Estimated by a model fitted to DFT

We ran ML-predicted hybrid DFT (HSE06) on the (P_N + V_Al) complex in wurtzite AlN (remark: shallow levels aren't counted) and found that its ε(+/0) − Ev is 2.03 eV.

We ran surrogate DFT (r2SCAN) on diffusion of P-site C via P vacancies in zinc-blende InP (space group F-43m, #216) (charge state 0) and found that its migration barrier is 2.31 eV.

We ran ML-hybrid DFT (HSE06) on the (Si_Hf + Cu_i) complex in HfSiO4 (space group I41/amd, #141) and found that its pairing energy for neutral pair from neutral constituents (> 0 is attractive) is 3.33 eV.

We ran ML-estimated hybrid DFT (HSE06) on F on As's site next to N on As's site in zinc-blende GaAs (space group F-43m) and found that its pairing energy for Fermi level at the valence band maximum (> 0 is attractive) is 0.31 eV.

When the (Na_i + Ni_i) complex in 4H-SiC (space group P63mc, #186) is calculated with ML-hybrid DFT (HSE06), the pairing energy for Na_i⁺ + Ni_i⁺ -> (Na_i–Ni_i)²⁺ (> 0 is attractive) is -0.23 eV.

We ran surrogate DFT (r2SCAN) on interstitial Ag diffusion in tetragonal SnO (space group P4/nmm, #129) (charge state +2) and found that its migration barrier is 0.55 eV.

We ran surrogate hybrid DFT (HSE06) on the (W_Zr + C_i) complex in m-ZrO2 (remark: shallow levels aren't counted) and found that its ε(+/0) − Ev is 3.08 eV.

We ran ML-hybrid DFT (HSE06) on the (Li_i + O_i) complex in diamond (C) and found that its pairing energy for Li_i⁺ + O_i⁰ -> (Li_i–O_i)⁺ (> 0 is attractive) is 1.48 eV.

When La on Y's site next to interstitial Co in cubic Y2O3 (space group Ia-3) is calculated with surrogate hybrid DFT (HSE06) (remark: shallow levels aren't counted), the Ec − ε(2+/+) is 3.31 eV.

When the (Ca_Zn + Li_i) complex in wurtzite ZnO (space group P63mc, #186) is calculated with ML-estimated hybrid DFT (HSE06), the pairing energy for neutral pair from neutral constituents (> 0 is attractive) is 0.06 eV.

When Si on O's site next to interstitial Li in HfO2 (space group Pca21) is calculated with ML-estimated hybrid DFT (HSE06) (remark: shallow levels aren't counted), the Ec − ε(-/3-) is 0.41 eV.

When interstitial H diffusion in wurtzite GaN (space group P63mc, #186) (charge state -1) is calculated with ML-predicted hybrid DFT (HSE06), the migration barrier is 1.7 eV.

When the complex formed by an interstitial Cl atom and an interstitial vanadium atom in c-Si is calculated with ML-predicted hybrid DFT (HSE06), the pairing energy for neutral pair from neutral constituents (> 0 is attractive) is 1.41 eV.

When the (As_Si + Fe_i) complex in α-quartz SiO2 (space group P3221, #154) is calculated with ML-estimated hybrid DFT (HSE06), the pairing energy for neutral pair from neutral constituents (> 0 is attractive) is 2.34 eV.

We ran surrogate DFT (r2SCAN) on N migration by the vacancy mechanism in CaF2 (space group Fm-3m) (fluorite-type, on F's site, paired with a vacancy of F, charge +1) and found that its migration barrier is 1.28 eV.

We ran ML-hybrid DFT (HSE06) on the (Ge_Ga + C_i) complex in monoclinic Ga2O3 and found that its pairing energy for Ge_Ga⁺ + C_i⁺ -> (Ge_Ga–C_i)²⁺ (> 0 is attractive) is -0.47 eV.

When N migration by the vacancy mechanism in SrTiO3 (space group I4/mcm) (tetragonal, on O's site, paired with a vacancy of O, charge -1) is calculated with ML-hybrid DFT (HSE06), the migration barrier is 2.31 eV.

When the (Mn_Zn + Ni_Zn) complex in cubic ZnTe is calculated with ML-estimated hybrid DFT (HSE06) (remark: shallow levels aren't counted), the ε(+/0) − Ev is 0.06 eV.

We ran estimated hybrid DFT (HSE06) on the (Ti_Al + Mn_i) complex in alpha-Al2O3 (space group R-3c, #167) and found that its pairing energy for Ti_Al⁺ + Mn_i⁴⁺ -> (Ti_Al–Mn_i)⁵⁺ (> 0 is attractive) is -1.63 eV.

We ran ML-predicted hybrid DFT (HSE06) on the (Hf_O + Mg_Hf) complex in ZrHfO4 (space group Pc, #7) (compositionally ordered alloy) (remark: shallow levels aren't counted) and found that its ε(2+/0) − Ev is 3.78 eV.

When the (As_Zn + F_O) complex in ZnGaInO4 (space group P2/m, #10) (compositionally ordered alloy) is calculated with ML-estimated hybrid DFT (HSE06) (remark: shallow levels aren't counted), the ε(3+/2+) − Ev is 1.26 eV.

We ran ML-hybrid DFT (HSE06) on the (As_Sc + Na_i) complex in C-type Sc2O3 and found that its pairing energy for As_Sc²⁺ + Na_i⁺ -> (As_Sc–Na_i)³⁺ (> 0 is attractive) is -0.04 eV.

We ran ML-predicted hybrid DFT (HSE06) on the (P_Sn + Zr_Sn) complex in rutile SnO2 and found that its pairing energy for neutral pair from neutral constituents (> 0 is attractive) is 0.26 eV.

When Ag on Si's site next to interstitial H in β-Si3N4 (space group P63/m) is calculated with surrogate hybrid DFT (HSE06), the pairing energy for Ag_Si⁰ + H_i⁺ -> (Ag_Si–H_i)⁺ (> 0 is attractive) is 0.78 eV.